ML-DFT-r2SCAN gives Co₆MoCu (space group #65) a shear modulus of elasticity of 86 GPa.
ML-DFT-r2SCAN gives PbNd₃Si₃SbO₁₄ (space group #152) a shear modulus of elasticity of 56 GPa.
ML-DFT-r2SCAN gives VCo₂₁B₆Mo (space group #225) a shear modulus of elasticity of 112 GPa.
ML-r2SCAN+U gives TlCu₅O₃ (space group #164) a shear modulus of elasticity of 7.3 GPa.
ML-DFT-r2SCAN gives Rb₂HgB₉Se₉ (space group #2) a shear modulus of elasticity of 6.9 GPa.
ML-DFT-r2SCAN gives CaCo₂In₅ (space group #71) a shear modulus of elasticity of 30.5 GPa.
ML-DFT-r2SCAN predicts that Sr₂MnIn (space group #11) has a shear modulus of elasticity of 13.9 GPa.
ML-r2SCAN+rVV10 predicts that Y2O2(SO4) (space group C2/c) has a shear modulus of elasticity of 56 GPa.